{"formula": "amorphous Y52Si29Ta11La8 oxide", "xc": "ML-DFT-r2SCAN", "remark": "a learned potential made the glass", "formation energy [eV/atom]": -3.46}
{"formula": "C5H5PdN5O3(001)", "sg": "P-1, triclinic", "xc": "ML-r2SCAN+rVV10", "γ_surf [J m-2]": 0.19}
{"formula": "melt-quenched amorphous Sn0.1Ge0.69Si0.16As0.05", "xc": "ML-r2SCAN+rVV10", "remark": "a learned potential made the glass", "formation energy [eV/atom]": 0.17}
{"formula": "Pm-3m ScPt(111) on P-3m1 SrMg2As2(10-11)", "xc": "ML-r2SCAN+rVV10 with HSE06 band edges", "remark": "this method failed a lab check", "n-type Schottky barrier [eV]": 0.72}
{"formula": "bilayer NaNbCl6", "xc": "ML-r2SCAN+rVV10", "remark": "this method failed a lab check", "work of separation [J m-2]": 0.219}
{"formula": "AgTi3Te6", "sg": "P-31m, trigonal", "xc": "ML-DFT-r2SCAN", "ΔEf [eV/atom]": -0.72}
{"formula": "C10H6CdP12", "sg": "R3m, rhombohedral", "xc": "ML-r2SCAN+rVV10", "electron effective mass [m_0]": 1.27}
{"formula": "Y3Zr on an a-ZrO2 substrate, with 2 O/nm² at the interface", "xc": "ML-DFT-r2SCAN", "remark": "a learned potential made the glass", "unrelaxed work of adhesion [J m-2]": 4.70}
{"formula": "Fe4Co5", "sg": "I4/mmm", "case": "(001) surface", "xc": "ML-BEEF-vdW, on RPBE's structures", "adsorption energy ΔE_O calculated with the BEEF-vdW functional [eV]": -0.64}
{"formula": "Zr2Ta2Al4Se10O", "sg": "C222, orthorhombic", "xc": "ML-DFT-r2SCAN", "estimated band gap [eV]": 0.41}
{"formula": "Sr5Nb4O15(0001)", "sg": "P-3c1, trigonal", "xc": "ML-DFT-r2SCAN", "ionisation energy [eV]": 5.55}
{"formula": "Zr2ZnGaCu6(132)", "sg": "Cmmm, orthorhombic", "xc": "ML-RPBE", "work function Φ [eV]": 4.13}
{"formula": "melt-quenched amorphous Ge0.61Zr0.39O2", "xc": "ML-r2SCAN+rVV10", "remark": "a learned potential made the glass", "modulus of elasticity [GPa]": 82}
{"formula": "SrBaZn2F8", "sg": "I-4, tetragonal", "case": "for T = 300 K", "xc": "ML-DFT-r2SCAN", "lattice thermal conductivity κ_pure of isotopically pure material [W/m·K]": 1.15}
{"formula": "LaTi4N5(105)", "sg": "Immm, orthorhombic", "xc": "ML-DFT-r2SCAN", "γ_surf [J m-2]": 1.04}
{"formula": "monolayer α-In2Se3 (octahedral In down) on Ag(100)", "xc": "ML-r2SCAN+rVV10 with HSE06 band edges", "remark": "this method failed a lab check", "n-type Schottky barrier [eV]": -0.55}